Every entry in this file is a machine-learned estimate of what the listed functional would return, not a calculated or measured result. Some random noise has been added.

Method: ML-DFT-HSE06; property: binding energy of the complex (positive means attraction) for neutral defects; structure: a H–Zr defect pair (H_i–Zr_i) in rhombohedral perovskite lanthanum aluminium oxide; value: 1.66 eV.
The ML-DFT-HSE06 number for the Eb (positive if bound) for neutral pair from neutral constituents of a nearest-neighbor Sᵢ–Cuᵢ pair in antiferrodistortive strontium titanium oxide is 2.9 eV.
In the ML-DFT-HSE06 description of the B_In–Ba_In pair in InGaZnO₄ (P2/m, monoclinic, alloy with ordered site occupancy), the binding energy of the complex (neutral defects, positive means attraction) is about 1.0 eV.
With exchange and correlation described by ML-DFT-HSE06, the binding energy (positive if they attract) (between neutral defects) for a Cl–Cl defect pair (Cl_Se–Cl_i) in 2H-WSe2 is 1.4 eV.
System: a lanthanum–silver defect pair (La_Mg–Ag_i) in magnesium oxide; functional: ML-DFT-HSE06; pair binding energy (isolated defects minus complex) for neutral defects: 0.63 eV.
The short answer is that the ML-DFT-HSE06 binding energy Eb (positive = bound) for neutral pair from neutral constituents for Te on O's site next to interstitial Ru in ceria (CeO2) (Fm-3m) is 0.23 eV.
Here the neutral-pair binding energy for the first-neighbour pair formed by the Se monovacancy and Bi at a site normally held by Se in 1L WSe2 is given by ML-DFT-HSE06 as 0.94 eV.
This section concerns a Na–P defect pair (Naᵢ–P_Al) in wurtzite AlN (P6₃mc), whose binding energy E_b for neutral defects (> 0 is attractive) in ML-DFT-HSE06 is about 0.9 eV.
Our ML-DFT-HSE06 estimate of the binding energy (positive if they attract) (between neutral defects) for a Zn_i-Br_O pair in C-type scandium(III) oxide is about -0.90 eV.
For a substitutional Sb impurity at the O site next to N at an interstitial site (Sb(O)–N(i)) in monoclinic ZrO2, ML-DFT-HSE06 gives the complex binding energy (positive if bound) for neutral defects as 2.67 eV.
Applied to the Zn adatom directly beside a vacancy on the Te sublattice in 1L MoTe2, ML-DFT-HSE06 gives the binding energy (drop in energy from two distant neutral defects to one neutral pair) as 2.3 eV.
System: F on O's site next to H on O's site in theta-Al2O3 (C2/m); functional: ML-DFT-HSE06; binding energy of the complex (isolated defects minus complex) for neutral defects: 1.7 eV.
